Estimated by a model fitted to DFT

According to estimated r2SCAN+rVV10, Pa-3 SrN₂O₆(100) with a Pnnm CrB₄(101) overlayer (remark: this method failed a lab check: work of separation) has a work of separation W_sep of 0.7 J/m².
According to estimated r2SCAN+rVV10, P6₃mc InN(10-10) with a R-3 CaPtF₆(01-12) overlayer has a work of separation W_sep of 0.96 J/m².
According to estimated r2SCAN+rVV10, Fd-3m MgRh₂O₄(110) with a Fm-3m HfO₂(110) overlayer has a work of separation W_sep of 2.44 J/m².
At the estimated r2SCAN+rVV10 level, P-3m1 CaZn₂As₂(0001) with an I4/mcm CuAl₂(110) overlayer (remark: this method failed a lab check: work of separation) shows a work of separation W_sep of 1.25 J/m².
According to estimated r2SCAN+rVV10, P6₃/mmc K₃Sb(0001) with a R3m InSe(0001) overlayer has a work of separation W_sep of 0.34 J/m².
According to estimated r2SCAN+rVV10, I4₁/amd ScVO₄(101) with a P4/mcc NbTe₄(110) overlayer (remark: this method failed a lab check: work of separation) has a work of separation W_sep of 0.38 J/m².
At the estimated r2SCAN+rVV10 level, I4/mmm NbGa₃(101) with a P6/mmm BaAg₅(10-10) overlayer shows a work of separation W_sep of 2.01 J/m².
According to estimated r2SCAN+rVV10, F-43m AlAs(110) with a P-3m1 SrZn₂As₂(10-11) overlayer has a work of separation W_sep of 0.52 J/m².
According to estimated r2SCAN+rVV10, Im-3m Fe(100) with a P-62m TaN(11-20) overlayer has a work of separation W_sep of 3.86 J/m².
According to estimated r2SCAN+rVV10, Pa-3 MgSe₂(110) with an I4/mmm OsAl₂(101) overlayer has a work of separation W_sep of 2.37 J/m².
According to estimated r2SCAN+rVV10, the FeSi-structured CoSi(001)/K(110) interface (remark: this method has passed no lab check, and failed one on pairs that react) has a work of separation W_sep of 1.27 J/m².
At the estimated r2SCAN+rVV10 level, P6/mmm ThIr₅(10-10) with a Pmmn Cu₃Al(001) overlayer shows a work of separation W_sep of 4.32 J/m².
According to estimated r2SCAN+rVV10, P-31m Ta₂N(11-2-1) with a P4/mmm FePt(101) overlayer has a work of separation W_sep of 4.07 J/m².
At the estimated r2SCAN+rVV10 level, P2₁/c ZnAs₂(100) with a P6₃/mmc Mg(0001) overlayer (remark: this method failed a lab check: work of separation) shows a work of separation W_sep of 0.83 J/m².
At the estimated r2SCAN+rVV10 level, R-3m RbErO₂(0001) with a Pnma PtGe(101) overlayer (remark: this method failed a lab check: work of separation) shows a work of separation W_sep of 0.42 J/m².
According to estimated r2SCAN+rVV10, F-43m CdS(110) with a Pnma Sr₃SiO(001) overlayer has a work of separation W_sep of 1.56 J/m².
At the estimated r2SCAN+rVV10 level, P-3m1 Er₂O₂Se(0001) with a Pnma YCuS₂(001) overlayer shows a work of separation W_sep of 0.57 J/m².
At the estimated r2SCAN+rVV10 level, I4/mmm Bi₂O₂Se(101) with a P-3m1 SnSe₂(0001) overlayer shows a work of separation W_sep of 0.35 J/m².
According to estimated r2SCAN+rVV10, Fm-3m NaF(100) with an I4/mcm Mo₅Si₃(100) overlayer (remark: this method failed a lab check: work of separation) has a work of separation W_sep of 0.65 J/m².
At the estimated r2SCAN+rVV10 level, 6H SiC(0001)A with an Im-3m Fe(110) overlayer (remark: this method failed a lab check: work of separation) shows a work of separation W_sep of 3.05 J/m².
According to estimated r2SCAN+rVV10, P6₃/mmc Sr(10-10) with a Fm-3m Pd(110) overlayer has a work of separation W_sep of 3.39 J/m².
According to estimated r2SCAN+rVV10, Pm-3m CoAl(100) on Fm-3m MgSe(100) (remark: this method failed a lab check: work of separation) has a work of separation W_sep of 2.54 J/m².
At the estimated r2SCAN+rVV10 level, P4₃2₁2 ZnP₂(001) with a Pm-3m HoTl(100) overlayer (remark: this method failed a lab check: work of separation) shows a work of separation W_sep of 2.18 J/m².
At the estimated r2SCAN+rVV10 level, C2/m CuAl(10-1) with a Fm-3m Pd(100) overlayer shows a work of separation W_sep of 4.48 J/m².